Machine-learning estimates for known or invented materials (not calculations).

Crystal	Symmetry	Functional	Static dielectric constant
Si2Te2SeS	C2	ML-r²SCAN and r²SCAN+rVV10	8.0